Estimates from a network trained on simulations for known or invented materials (not first-principles results)

interface of Mg0.9375Zn0.0625S with In0.1875Al0.75Ga0.0625P on GaAs(110) by ML-HSE06 + spin-orbit coupling (remark: this method failed a lab check) => conduction band offset of the second layer with respect to the first layer -0.36 eV
interface of GaAs with In0.125Ga0.875As0.875Sb0.125 on ZnSe(110) by ML-HSE06 + spin-orbit coupling (remark: this method failed a lab check) => conduction band offset of the second layer with respect to the first layer -0.07 eV
interface of GaAs with Ge0.28125Si0.71875 on GaAs(001) by ML-HSE06 + spin-orbit coupling (remark: this method failed a lab check) => conduction band offset of the second layer with respect to the first layer -0.42 eV
interface of Zn0.6875Mg0.3125O with Al0.8125In0.1875N on ZnO(0001) by ML-HSE06 + spin-orbit coupling (remark: this method failed a lab check) => conduction band offset of the second layer with respect to the first layer 0.27 eV
interface of GaSb0.5P0.5 with GaAs on Al0.8125Ga0.1875As(001) by ML-HSE06 + spin-orbit coupling (remark: this method failed a lab check) => conduction band offset of the second layer with respect to the first layer -0.37 eV
In0.625Ga0.375As/Zn0.0625Cd0.9375Se on ZnTe(110) by ML-HSE06 + spin-orbit coupling (remark: this method failed a lab check) => conduction band offset of the second layer with respect to the first layer 0.37 eV
interface of Ga0.625In0.375As with In0.125Al0.875As0.6875P0.3125 on InP(001) by ML-HSE06 + spin-orbit coupling (remark: this method failed a lab check) => conduction band offset of the second layer with respect to the first layer 0.56 eV
In0.5Ga0.5As/InP0.6875Sb0.3125 on GaSb(110) by ML-HSE06 + spin-orbit coupling (remark: this method failed a lab check) => conduction band offset of the second layer with respect to the first layer 0.46 eV